Output of a DFT surrogate for possibly hypothetical materials (not calculations).

amorphous Ti53Hf19Mg19Y9 oxide by ML-r²SCAN+rVV10 (remark: a learned potential made the glass) -> Young's modulus 129 GPa
amorphous ZrO2–P2O5–TiO2 (58.9 mol% ZrO2, 22.7 mol% P2O5, 18.4 mol% TiO2) by ML-r²SCAN+rVV10 (remark: a learned potential made the glass) -> Young's modulus 87 GPa
amorphous ZrO2–Y2O3 (81 mol% ZrO2, 19 mol% Y2O3) by ML-r²SCAN+rVV10 (remark: a learned potential made the glass) -> Young's modulus 133 GPa
amorphous Hf64Zr25S11 oxide by ML-r²SCAN+rVV10 (remark: a learned potential made the glass) -> Young's modulus 132 GPa
amorphous Se67Si18S8Ba7 by ML-r²SCAN+rVV10 (remark: a learned potential made the glass) -> Young's modulus 14 GPa
amorphous B37Fe31Mn22W10 by ML-r2SCAN meta-GGA (remark: a learned potential made the glass; the modulus is about 15% above a fully relaxed glass's) -> Young's modulus 216 GPa
amorphous N56Si44 (mass density 2.685 g cm⁻³) by ML-r²SCAN+rVV10 (remark: a learned potential made the glass) -> Young's modulus 247 GPa
amorphous HfO2-SiO2-ZrO2 (molar ratio 63:26:11) by ML-r²SCAN+rVV10 (remark: a learned potential made the glass) -> Young's modulus 121 GPa
amorphous Zr0.67Lu0.33O0.72N0.75 by ML-r²SCAN+rVV10 (remark: a learned potential made the glass) -> Young's modulus 136 GPa
amorphous SnO2–WO3–SiO2 (61 mol% SnO2, 35 mol% WO3, 4 mol% SiO2) by ML-r²SCAN+rVV10 (remark: a learned potential made the glass) -> Young's modulus 80 GPa
amorphous Nb61In17Ga15Zn7 oxide by ML-r²SCAN+rVV10 (remark: a learned potential made the glass) -> Young's modulus 80 GPa
amorphous Ta53Cu27Ti20 oxide by ML-r²SCAN+rVV10 (remark: a learned potential made the glass) -> Young's modulus 94 GPa